Estimated by a model fitted to DFT

R-3m Th3N4(0001)/R3m ZrCl2(0001) interface by ML-r2SCAN+rVV10 => work of separation per unit area 0.28 J/m²